Machine-learning estimates, not calculations

With ML-r2SCAN+rVV10, we obtain for B2 HoRh(100)/hexagonal LiPd(0001) a work of separation of 3.27 J/m2.

Calculations on Fm-3m PbS(100) on R-3m RbYS2(0001) with ML-r2SCAN+rVV10 yield a work of separation of 0.18 J/m2.

Calculations on orthorhombic AlInN₂(110) [wurtzite (10-10)]/trigonal CaSb₂O₆(101̄1) with ML-r2SCAN+rVV10 yield a work of separation of 1.69 J/m2.

Calculations on c-BN(100)/trigonal HfS₂(0001) with ML-r2SCAN+rVV10 yield a work of separation of 0.4 J/m2.

Calculations on tetragonal CoGa₃(100)/fcc Cu(111) with ML-r2SCAN+rVV10 yield a work of separation of 2.55 J/m2.

With ML-r2SCAN+rVV10, we obtain for SiO₂(001) [I4̄2d]/monoclinic In₂Ge₂O₇(010) a work of separation of 2.12 J/m2.

With ML-r2SCAN+rVV10, we obtain for Fm-3m Ag(111) on P63mc ZnS(0001)A (remark: this method failed a lab check: work of separation) a work of separation of 0.88 J/m2.

With ML-r2SCAN+rVV10, we obtain for cubic MgAg(111)/AlB2-type YSi₂(112̄0) a work of separation of 1.78 J/m2.

Calculations on cubic KBr(110)/cubic SiC₂N₄(100) with ML-r2SCAN+rVV10 yield a work of separation of 0.67 J/m2.

Calculations on orthorhombic ScGe₂(010)/rhombohedral TlSbTe₂(011̄2) with ML-r2SCAN+rVV10 (remark: this method failed a lab check: work of separation) yield a work of separation of 1.46 J/m2.

Calculations on Pm-3m Ti3AlN(111) on Cmcm YGe3(001) with ML-r2SCAN+rVV10 yield a work of separation of 2.86 J/m2.

Calculations on hcp Er(0001)/α-Ti₃SiC₂(0001) with ML-r2SCAN+rVV10 yield a work of separation of 4.12 J/m2.